According to ML-r2SCAN on a learned potential's paths, diffusion of interstitial W in W (path: the easiest) has an activation barrier for hopping of 0.18 eV.
According to ML-r2SCAN+rVV10, the ruthenium dioxide (110)–monolayer tin diselenide interface has an unrelaxed work of separation W<sub>sep</sub> of 0.38 J/m^2.
At the ML-r2SCAN+U and HSE06 level, PbV(PO<sub>4</sub>)<sub>2</sub> in C2/m shows an ion-clamped dielectric constant of 3.82.
At the ML-r2SCAN level, amorphous silicon zinc oxide (Si<sub>0.67</sub>Zn<sub>0.33</sub>O<sub>1.67</sub>) (remark: a learned potential made the glass) shows a static relative permittivity of 5.80.